ML-r2SCAN+U and HSE06 gives trigonal InGaVF6 [P312] a peak electromechanical coupling k² of the shear thickness mode of 0 %. ML-r2SCAN+U and HSE06 gives triclinic Cd2SnVO6 [P1] a peak electromechanical coupling k² of the shear thickness mode of 11 %. ML-r2SCAN+U+rVV10 and HSE06 predicts that cubic Si3H3NaMnO6 [P2_13] has a peak electromechanical coupling k² of the shear thickness mode of 1 %. ML-DFT-r2SCAN predicts that orthorhombic Pd4OF6 [P2_12_12_1] has a peak electromechanical coupling k² of the shear thickness mode of 0 %.